# Predictions of a model fitted to DFT for materials that may not exist

At the ML-r²SCAN+rVV10 level, Hg2Al4GeSiAs8 (Pm) shows a bulk elastic modulus of 73 GPa.
According to ML-r²SCAN, a dilute Te solute in Ta (Im-3m) has a dissolution energy from the elemental solute of 0.18 eV.
According to ML-r²SCAN+U, RbFe(SeO3)2 (R-3) has a G-modulus of 21.7 GPa.
According to ML-r²SCAN with HSE06 band edges, the Rh₃Se₈/SiGe(110) contact (remark: this method failed a lab check) has a φBn of 0.55 eV.
At the ML-r²SCAN+rVV10 level, triclinic FrCs₁₆Ag₇Br₈O₂₄ (P1̄) shows a predicted band-gap energy of 0.72 eV.
At the ML-r²SCAN level, orthorhombic Sr₂NiAgGa₄ (Amm2) shows a bulk elastic modulus of 55 GPa.
According to ML-HSE06 with spin–orbit coupling, the Ga₀.₀₆₂₅Al₀.₉₃₇₅As–GaSb₀.₂₅As₀.₇₅ heterointerface grown on GaAs(001) (remark: this method failed a lab check) has a CBM of GaAs₀.₇₅Sb₀.₂₅ relative to Al₀.₉₃₇₅Ga₀.₀₆₂₅As of -0.08 eV.
According to ML-r²SCAN+rVV10, 1L-WSi₂N₄ in contact with Td-MoTe₂ has an unrelaxed work of separation W_sep of 0.27 J m-2.
At the ML-r²SCAN+rVV10 level, a (001)-oriented tetragonal Ba₄La₂Se₉ surface (I4̄2d) shows an ionization energy of 4.04 eV.
At the ML-r²SCAN level, melt-quenched amorphous 67.5SiO₂·32.5Ta₂O₅ (remark: a learned potential made the glass) shows a zero-frequency dielectric constant of 8.8.
According to ML-r²SCAN, RbNa2LiF4 (Cmcm) has an electron band mass of 0.57 m₀.
At the ML-r²SCAN+rVV10 level, ZrPoF2 (I-4m2) shows a predicted band-gap energy of 0.37 eV.
At the ML-r²SCAN level, orthorhombic NiMg₂ (Pnnm) shows a predicted band-gap energy of 0.00 eV.
According to ML-r²SCAN, the Ra_Ge–Ge_Ra double antisite in tetragonal RaGe₂P₂ (P4₂mc) (charge: 0) has a formation energy of a pair of neighbouring anti-site defects of 4.33 eV.
At the ML-r²SCAN+rVV10 level, melt-quenched amorphous Li₂₉In₁₃Te₃₁Se₂₇ (remark: a learned potential made the glass) shows an E-modulus of 28.1 GPa.
At the ML-r²SCAN level, hexagonal Ti₃Ni₂CuCr₃ (P6̄2m) shows a plasma frequency ωp of 2.27 eV.
According to ML-r²SCAN+rVV10, cubic Rb₂KLuCl₆ (Fm3̄m) has a hole effective mass mp* of 2.79 m₀.
According to ML-r²SCAN+rVV10, melt-quenched amorphous 42.9Al₂O₃·48.6GeO₂·8.6SiO₂ (remark: a learned potential made the glass) has an E-modulus of 118 GPa.
According to ML-r²SCAN, trigonal K₃RbSe₂SO₇ (P3̄m1) has an electron band mass of 0.78 m₀.
At the ML model of the study of adsorption in HSE06 (starting from r²SCAN's structures) level, the (101) surface of Zr12Ga14Cu6Pd41 (Ibam) shows an E_ads of CO (HSE06) of -1.44 eV.
At the ML-r²SCAN+rVV10 level, 1L-WS₂ in contact with Zr(101̄0) shows an unrelaxed work of separation W_sep of 2.11 J m-2.
According to ML-r²SCAN with HSE06 band edges, the oxygen self-interstitial (Oᵢ) in orthorhombic CaGaO(BO₃) (Ccc2) (in the growth that favours it most) (remark: further charges may be stable) has an E_form (EF at midgap) of 2.63 eV.
According to ML-r²SCAN, tetragonal CaIrGaZr (P4/nmm) has a G-modulus of 33.3 GPa.
At the ML-r²SCAN+rVV10 with HSE06 band edges level, 1L-PtS₂ in contact with Zn(101̄0) (remark: this method failed a lab check) shows a φBn of 0.78 eV.
At the ML-r²SCAN level, tetragonal ordered SrIn₀.₈Ga₀.₂ (P4/mmm) shows a plasma frequency ωp of 5.20 eV.
At the ML-r²SCAN+rVV10, quasi-harmonic to first order level, ZnSiTeO6 (P312) shows a mean linear thermal expansion coefficient at 300 K from r2SCAN of 7.8 ×10⁻⁶ K⁻¹.
At the ML-r²SCAN level, Cr on Si(001), with segregated Ga shows an interfacial energy of 1.15 J m-2.
According to ML-r²SCAN+rVV10 with HSE06 band edges, Au(111) (Fm3̄m)/CsS(010) (Immm) (remark: this method failed a lab check) has a φBn of 1.99 eV.
At the ML-r²SCAN level, melt-quenched amorphous Cu₁₉Sc₂B₈N₇₁ (remark: a learned potential made the glass) shows an energy of formation from the elements of -0.10 eV per atom.
At the ML-r²SCAN level, triclinic La₃Al₇Ga₂As₂O₂₁ (P1) shows a low-frequency dielectric constant of 14.0.
According to ML-r²SCAN, tetragonal Co₄Al₃Si (P4/mmm) has a resistivity ρ at 300 K of 6.8 micro-ohm cm.